Read every value below as a machine-learned estimate of what the stated method would give, not as a calculation or measurement. Some random noise has been added.

For the nearest-neighbour configuration of Cr at an interstitial site and an extra Ti atom between lattice sites in Si, we find the ML-estimated HSE06 neutral complex binding energy to be about 0.74 eV.
ML-estimated HSE06 puts the pair stabilization energy (energy saved by combining two neutral defects into a neutral complex) for one Ti atom in place of a host Ge atom and a substitutional Ca atom side by side in germanium at 1.8 eV.
Result for vanadium on the Si sublattice immediately neighbouring the O-on-Ge substitution in SiGe (F-43m), ML-estimated HSE06 level, pair binding energy (energy of the isolated neutral defects minus that of the neutral pair): about 2.1 eV.
The ML-estimated HSE06 data give the trap binding energy (last interstitial only, all species neutral, positive if trapped) for the defect in Ge (Fd-3m) made by adding an interstitial Cl atom to a complex of one vacancy and two Bi on adjoining lattice sites as 2.23 eV.
Result for substitutional Fe on the Si site immediately neighbouring Sb at a site normally held by Si in SiGe (F-43m), ML-estimated HSE06 level, binding energy (drop in energy from two distant neutral defects to one neutral pair): about 1.5 eV.
The defect binding energy (pair and separate parts all uncharged, positive means bound) that ML-estimated HSE06 assigns to the Ru_Ge substitutional defect and Bi occupying one Ge site in adjacent positions in the SiGe, ordered as zinc blende (the real alloy is random) lattice is about 1.3 eV.
Modelling a single Ca atom replacing Ge directly beside the Cu_Ge substitutional defect in germanium (remark: all defects neutral) with ML-estimated HSE06, one finds that the binding energy is about 2.0 eV.
